ML-HSE06 predicts that hexagonal CoHfYAs2 (P63mc, #186) has a predicted band gap of 0.0 eV. ML-HSE06 gives tetragonal Sr3Ba21Sb8P8 (P42/m, #84) a predicted band gap of 1.2 eV. ML-HSE06 predicts that RbNa2Ca4SnAs5 (P42/nnm) has a predicted band gap of 1.0 eV. ML-DD-r²SCANH predicts that orthorhombic VAg5O4F2 (Amm2, #38) has a predicted band gap of 2.5 eV. ML-HSE06 gives tetragonal HgCs2SiTe4 (I-42m, #121) a predicted band gap of 1.7 eV. ML-HSE06 predicts that Na2Sr2(CrO4)3 (I213) has a predicted band gap of 4.3 eV. ML-HSE06 gives orthorhombic Mn2AgCl5 (Cmcm, #63) a predicted band gap of 4.3 eV. ML-HSE06 predicts that C5H5AuClOP (Fdd2) has a predicted band gap of 4.0 eV. ML-HSE06 gives tetragonal Au3AgZn2Zr6 (P4/mmm, #123) a predicted band gap of 0.0 eV. ML-DD-r²SCANH predicts that Mg5Mn3O8 (R-3m) has a predicted band gap of 4.9 eV. ML-HSE06 predicts that orthorhombic Li5SbS3I2 (Pnnm, #58) has a predicted band gap of 3.5 eV. ML-HSE06 predicts that hexagonal potassium lanthanum fluoride (KLaF4) (P-62m, #189) has a predicted band gap of 9.3 eV. ML-DD-RSH-CAM predicts that orthorhombic V3Li4Na3O13 (Cmmm, #65) has a predicted band gap of 7.1 eV. ML-HSE06 gives Ge4H12N2NiO6S2 (P21/c) a predicted band gap of 4.0 eV. ML-HSE06 predicts that C6H16Br4Rh2B2 (P21/c) has a predicted band gap of 3.2 eV. ML-HSE06 gives Ta3Nb2Se2S3Cl11 (Cc) a predicted band gap of 1.7 eV. ML-HSE06 predicts that monoclinic GaYTeO6 (Pc, #7) has a predicted band gap of 4.3 eV. ML-HSE06 gives BiBS3O (Cmcm) a predicted band gap of 1.4 eV. ML-HSE06 with spin-orbit coupling gives Mg2AlVO6 (R3) a predicted band gap of 3.5 eV. ML-HSE06 predicts that tetragonal NiCoHoGeB2 (I-4m2, #119) (remark: 4f levels left out) has a predicted band gap of 0.0 eV. ML-HSE06 predicts that C18H14N2O4 (P-1) has a predicted band gap of 3.2 eV. ML-GW (G0W0 from r²SCAN) predicts that monoclinic CuGaHfKO4 (P21, #4) has a predicted band gap of 2.6 eV. ML-HSE06 gives trigonal Mo2GaInO8 (P-3m1, #164) a predicted band gap of 4.3 eV. ML-HSE06 gives cubic AlZnCa2 (Fm-3m, #225) a predicted band gap of 0.0 eV.